Output of a DFT surrogate for materials that may not exist (not simulated directly)

When amorphous Ti0.8Sc0.2O1.9 on GaN is calculated with ML-r2SCAN with hybrid band edges (remark: a learned potential made the glass; this method failed a lab check), the conduction band offset (insulator minus the semiconductor) is 0.74 eV.
When Zn0.875Mg0.125S/In0.0625Al0.9375As on GaAs0.4375Sb0.5625(110) is calculated with ML-HSE06 + spin-orbit coupling (remark: this method failed a lab check), the CBM of the second layer relative to the first layer is 0.51 eV.
When P-43m Cu3VS4(110) on P42/mnm SnO2(100) is calculated with ML-r2SCAN+rVV10 with HSE06 band edges, the VBM of the film relative to the substrate is 2.66 eV.
We ran ML-r2SCAN on Ba6ScBi2O27 (barium scandium bismuth oxide) [P3m1] and found that its incompressibility is 50.6 GPa.
We ran ML-r2SCAN on V12FeSi3 (vanadium iron silicide) [Pmmm] and found that its free-carrier plasma frequency is 2.33 eV.
When the (1 3 1) surface plane of AlAcO2S [Cmcm] is calculated with ML-r2SCAN+rVV10, the ionisation energy is 5.26 eV.
We ran ML-r2SCAN on the Ag–Pd exchange defect in Ag-Pd-Ni compound AgPd5Ni [P4/mmm] (charge: 0) and found that its energy cost of swapping two nearby atoms is -0.03 eV.
When the (210) surface of LiMgP [F-43m] is calculated with ML-r2SCAN, the γ_surf is 0.92 J/m2.